Values estimated by a neural network for known or invented materials (not simulated directly).

Formula  Space group  Method  Bulk modulus [GPa]
InGaSe  Cm  ML-r2SCAN+rVV10  33
Ti$_3$Ni$_4$Ge$_4$  No. 6  ML-DFT-r2SCAN  159
Hf$_8$IrOs$_4$Pt$_3$  No. 128  ML-r2SCAN+rVV10  220
Sc$_4$SbCBi  No. 63  ML-DFT-r2SCAN  80
thallium hexafluoroantimonate  No. 206  ML-DFT-r2SCAN  18
DyNiRh$_2$C  No. 123  ML-DFT-r2SCAN  203
Ba$_3$AgZn  No. 11  ML-DFT-r2SCAN  15
PtZnIn$_4$  No. 123  ML-DFT-r2SCAN  73
Sn5Pt  Cmmm  ML-DFT-r2SCAN  67
Ge$_{22}$H$_{20}$Ag$_2$F$_6$N$_4$O$_6$Te$_2$  No. 2  ML-r2SCAN+rVV10  14
Hf$_2$AuAg$_3$  No. 8  ML-DFT-r2SCAN  132
Sc$_6$Co$_5$Ir  No. 65  ML-DFT-r2SCAN  109
NaMgB$_5$O$_9$  No. 14  ML-DFT-r2SCAN  54
CaCo$_3$Cu$_2$  No. 191  ML-DFT-r2SCAN  114
Ce$_{15}$Th$_5$Mg$_3$CdS$_{16}$  No. 216  ML-DFT-r2SCAN  71
TiCuCoGa  F-43m  ML-DFT-r2SCAN  157
BaFeB4  Pbam  ML-DFT-r2SCAN  126
Ba$_2$Au$_2$In  No. 15  ML-DFT-r2SCAN  40
DyAgGe$_3$S$_6$  No. 1  ML-DFT-r2SCAN  36
strontium metaborate  No. 5  ML-DFT-r2SCAN  64
Hf$_4$Al$_2$InGe$_4$  No. 115  ML-DFT-r2SCAN  116
Ag$_7$NiIr$_2$O$_{12}$  No. 155  ML-r2SCAN+U  111
TiNbMn$_2$  No. 123  ML-DFT-r2SCAN  188
Ti$_2$TaNb$_5$  No. 139  ML-DFT-r2SCAN  156